Approximate values from a learned model for known or invented materials (not first-principles results):

WSe2 (0001) (P63/mmc) on PbS (100) (Fm-3m) / ML-r²SCAN+rVV10 with HSE06 band edges / band offset VBM(film) − VBM(substrate): -0.59 eV